Machine-learning estimates, not calculations

| Compound | Case | Theory | Remark | Transition level above valence band (-5/-6) [eV] |
|---|---|---|---|---|
| polar orthorhombic HfO2 | nearest-neighbor pair of a Re atom occupying a Hf site and substitutional K on the Hf sublattice | ML-estimated HSE06 | shallow levels aren't counted | 5.62 |